ML-r2SCAN meta-GGA gives Sc5P4S (I4/m) a shear modulus of 74 GPa.

ML-r2SCAN with hybrid band edges predicts that amorphous Zr0.9B0.1O1.19N0.51 on GaN (remark: a learned potential made the glass; this method failed a lab check) has an electron barrier of 0.75 eV.

ML-r2SCAN on a learned potential's paths predicts that O diffusion via vacancies in Mg2ZrSnO6 (R3) (ion charge: -2, path: the easiest) has a migration barrier of 1.18 eV.

ML-r2SCAN+U on a learned potential's paths gives Ni diffusion via vacancies in Ni2GeO4 (Pnma) (ion charge: 2, path: the easiest) a migration barrier of 0.92 eV.

ML-r2SCAN+D3 predicts that amorphous Ge25As12S63 (remark: a learned potential made the glass) has a predicted gap without tail states of 2.29 eV.

ML-HSE06 hybrid DFT predicts that Li2Mn3Ge3O10 (C2/c) has a formation energy of -1.93 eV/atom.

ML-r2SCAN meta-GGA predicts that ThZr2Cl12 (C2/m) has a bulk modulus of 10.4 GPa.

ML-r2SCAN meta-GGA gives FrNaV2O6 (C2/c) an electronic permittivity by r2SCAN of 3.08.

ML-r2SCAN+rVV10 predicts that amorphous B46N41Si13 at 1.833 g/cm³ (remark: a learned potential made the glass) has a Young's modulus of 107 GPa.

ML-HSE06 with spin–orbit coupling gives In0.25Ga0.75P0.625Sb0.375/MgS0.3125Se0.5625Te0.125 on InP(110) (remark: this method failed a lab check) an electron barrier from the first layer into the second of 0.52 eV.

ML-r2SCAN+rVV10 predicts that the HfTeSe(001) surface (P2_1/m) has a work function of 5.00 eV.

ML-r2SCAN+rVV10 gives (ZnO)0.503(La2O3)0.17(WO3)0.327 glass (remark: a learned potential made the glass) a Young's modulus of 66 GPa.

ML-r2SCAN meta-GGA gives glassy Ca31Zr28Ta24Ti17 (at.%) (remark: a learned potential made the glass; the modulus is about 15% above a fully relaxed glass's) a Young's modulus of 40.5 GPa.

ML-r2SCAN meta-GGA predicts that the ZrNbPd6(113) surface (P4/mmm) has a work function of 4.50 eV.

an ML model of a dielectric-dependent hybrid with spin–orbit coupling gives the calcium titanate/CaHfxTi1−xO3 (x = 0.5) heterojunction, (001) orientation, at the in-plane lattice constant of YAlO3 (remark: this method failed a lab check) a hole barrier from the first layer into the second of 0.28 eV.

ML-r2SCAN meta-GGA predicts that NaAgSnF6 (P4_2nm) has a mean electron effective mass of 0.58 m_e.